Surrogate-model predictions

monoclinic HfO2, Na-on-Hf substitution and Be on the Hf sublattice side by side by ML-estimated HSE06 -> pair binding energy for a Fermi level at mid-gap -0.76 eV
3C-SiC, B_C-Sn_C pair by ML-predicted HSE06 -> neutral-state association energy 1.05 eV
monoclinic Ga2O3, extra C atom between lattice sites and the Mo_Ga substitutional defect side by side by ML-HSE06 -> binding energy (attraction positive) for Mo_Ga(+1) + C_i(+2) → Mo_Ga–C_i(+3) -0.81 eV